Q: What does ML-hybrid DFT (HSE06) give for glassy (La2O3)0.519(Al2O3)0.368(SiO2)0.113 (remark: a learned potential made the glass)?
A: The predicted bandgap with tail states is 5.17 eV.

Task: estimate the ML-DFT (r2SCAN) result for glassy (SrO)0.642(SiO2)0.305(Ta2O5)0.053 (remark: a learned potential made the glass).
Answer: predicted bandgap with tail states 3.98 eV

Q: What does ML-hybrid DFT (HSE06) give for amorphous Al64Si24Mg12 oxide (remark: a learned potential made the glass)?
A: The predicted bandgap with tail states is 5.31 eV.

Task: estimate the ML-hybrid DFT (HSE06) result for glassy Ge16Sb7Se77 (remark: a learned potential made the glass).
Answer: predicted energy gap excluding band tails 2.17 eV

Task: estimate the ML-hybrid DFT (HSE06) result for amorphous Al76Si24 oxynitride with 37% N (remark: a learned potential made the glass).
Answer: predicted bandgap with tail states 4.08 eV

Task: estimate the ML-hybrid DFT (HSE06) result for glassy (SiO2)0.718(Y2O3)0.167(La2O3)0.115 (remark: a learned potential made the glass).
Answer: predicted bandgap with tail states 5.79 eV

Q: What does ML-r2SCAN+D3 give for amorphous Sb31Si12Ge57 (remark: a learned potential made the glass)?
A: The predicted energy gap excluding band tails is 1.20 eV.

Q: What does ML-hybrid DFT (HSE06) give for glassy Ge31Sb9Se47S13 (remark: a learned potential made the glass)?
A: The predicted energy gap excluding band tails is 2.08 eV.

Q: What does ML-hybrid DFT (HSE06) give for glassy Ge14S86 (remark: a learned potential made the glass)?
A: The predicted energy gap excluding band tails is 3.23 eV.

Q: What does ML-DFT (r2SCAN) give for amorphous Si53La28Al19 oxynitride with 34% N (remark: a learned potential made the glass)?
A: The predicted bandgap with tail states is 3.21 eV.

Task: estimate the ML-r2SCAN+D3 result for glassy Ge24S76 (remark: a learned potential made the glass).
Answer: predicted energy gap excluding band tails 2.45 eV

Q: What does ML-DFT (r2SCAN) give for glassy (SiO2)0.87(Ta2O5)0.087(TiO2)0.043 (remark: a learned potential made the glass)?
A: The predicted bandgap with tail states is 4.13 eV.

Q: What does ML-r2SCAN+D3 give for glassy As19Sb42S39 (remark: a learned potential made the glass)?
A: The predicted energy gap excluding band tails is 1.35 eV.

Q: What does ML-DFT (r2SCAN) give for amorphous Si54Al46 oxynitride with 35% N (remark: a learned potential made the glass)?
A: The predicted bandgap with tail states is 3.52 eV.

Task: estimate the ML-hybrid DFT (HSE06) result for glassy (La2O3)0.419(SiO2)0.387(Al2O3)0.113(Ta2O5)0.081 (remark: a learned potential made the glass).
Answer: predicted bandgap with tail states 5.44 eV

Task: estimate the ML-r2SCAN+D3 result for glassy Ge57Te8S35 (remark: a learned potential made the glass).
Answer: predicted energy gap excluding band tails 1.33 eV